Machine-learning estimates, not calculations

With ML-predicted HSE06, we obtain for Be interstitial in charge state +2 in LiTaO3 in R3c (rhombohedral) a migration barrier of 1.06 eV.

With surrogate HSE06, we obtain for tin substituting for boron beside tin substituting for boron in bulk hexagonal BN (remark: shallow levels aren't counted) a transition level above valence band (+2/0) of 2.33 eV.

Calculations on In hopping via vacancies in SiC in F-43m (3C, on C's site, paired with a vacancy of C, charge 0) with ML-r2SCAN yield a migration barrier of 5.65 eV.

With estimated HSE06, we obtain for the C_Si-Fe_Si complex in β-Si3N4 in P63/m a binding energy (positive if they attract) (C_Si(0) + Fe_Si(-2) → C_Si–Fe_Si(-2)) of 0.75 eV.

With ML-estimated HSE06, we obtain for Se on O's site next to a vacancy of O in zircon, ZrSiO4 (remark: shallow levels aren't counted) a E(+2/0) − E_VBM of 3.55 eV.

With surrogate HSE06, we obtain for a complex of substitutional scandium on the molybdenum sublattice and a Si_Mo substitution in 2H-MoS2 a binding energy when E_F lies at the conduction band's bottom of -0.93 eV.

With surrogate HSE06, we obtain for K substituting for Zr as a nearest neighbour of the Li_i defect in m-ZrO2 (remark: shallow levels aren't counted) a +2/0 ionization level above the VBM of 0.87 eV.

With surrogate HSE06, we obtain for a nearest-neighbor pair of Fe at a Ga site and substitutional B on the Ga sublattice in InGaZnO4 in P2/m (an ordered alloy) a binding energy (positive if they attract) (B_Ga(0) + Fe_Ga(-1) → B_Ga–Fe_Ga(-1)) of 0.19 eV.

With ML-estimated HSE06, we obtain for B on Hf's site next to Fe on Hf's site in monoclinic HfO2 an energy released by the reaction B_Hf(-2) + Fe_Hf(-2) → B_Hf–Fe_Hf(-4) of -0.35 eV.

With estimated HSE06, we obtain for Al on the Ti sublattice paired with Re at a site normally held by Sr at nearest-neighbour distance in tetragonal SrTiO3 a binding energy for Al_Ti(-1) + Re_Sr(+3) → Al_Ti–Re_Sr(+2) of 0.23 eV.

With ML-HSE06, we obtain for one Zn atom in place of a host Ge atom next to the Li_i defect in Ge-I a stabilization energy of the pair in Zn_Ge(-2) + Li_i(+1) → Zn_Ge–Li_i(-1) of 0.71 eV.

Calculations on substitutional Nb on the Be site with a single Zn atom replacing Be as its nearest neighbour in wurtzite BeO in P63mc with ML-estimated HSE06 yield a fixed-charge binding energy for Nb_Be(+2) + Zn_Be(0) → Nb_Be–Zn_Be(+2) of 0.11 eV.

With ML-HSE06, we obtain for a nearest-neighbor pair of chlorine at an oxygen site and chlorine at an oxygen site in Cu2O in Pn-3m a binding energy of the pair in charge state -2 of -0.42 eV.

Calculations on a single Na interstitial adjacent to In occupying one Sn site in cassiterite (SnO2) with surrogate HSE06 yield a binding energy for E_F pinned at mid-gap of 0.59 eV.

With ML-r2SCAN, we obtain for diffusing Mo interstitials in the +3 charge state in GaP in F-43m (zinc-blende) a migration barrier of 1.73 eV.

With ML-HSE06, we obtain for the 1NN complex of As at a site normally held by Al with an empty O lattice site in α-Al2O3 an energy released by the reaction As_Al(-1) + v_O(0) → As_Al–v_O(-1) of 2.3 eV.